# Properties predicted by machine learning for possibly hypothetical materials

crystal  symmetry  method  predicted least direct gap [eV]
C₁₇H₁₃FO₂Se  P3  ML-r²SCAN+rVV10  3.26